Estimates for ideal, clean interfaces

{"compound": "orthorhombic PdS2 (001) grown on orthorhombic BiInO3 (100)", "method": "ML-predicted r2SCAN+rVV10", "work of separation (WoS) [J m-2]": 0.4}
{"compound": "orthorhombic Sr2Nb2O7 (010) grown on tetragonal CuInS2 (110)", "method": "ML-predicted r2SCAN+rVV10", "work of separation (WoS) [J m-2]": 0.84}
{"compound": "tetragonal Fe2B (001) grown on cubic Bi12GeO20 (100)", "method": "ML-predicted r2SCAN+rVV10", "remark": "this method failed a lab check: work of separation", "work of separation (WoS) [J m-2]": 1.57}
{"compound": "hexagonal Dy (0001) grown on hexagonal VP (10-10)", "method": "ML-predicted r2SCAN+rVV10", "work of separation (WoS) [J m-2]": 3.21}
{"compound": "tetragonal CuAl2 (101) grown on rhombohedral RbTmS2 (10-14)", "method": "ML-predicted r2SCAN+rVV10", "remark": "this method failed a lab check: work of separation", "work of separation (WoS) [J m-2]": 0.97}
{"compound": "Fm-3m ZrN(100) on P213 PdGa(110)", "method": "ML-predicted r2SCAN+rVV10", "work of separation (WoS) [J m-2]": 2.21}
{"compound": "hexagonal AlN (0001)A grown on 6H SiC (0001)B", "method": "ML-predicted r2SCAN+rVV10", "work of separation (WoS) [J m-2]": 7.32}
{"compound": "tetragonal CuBSe2 (101) grown on tetragonal TbVO4 (100)", "method": "ML-predicted r2SCAN+rVV10", "work of separation (WoS) [J m-2]": 0.63}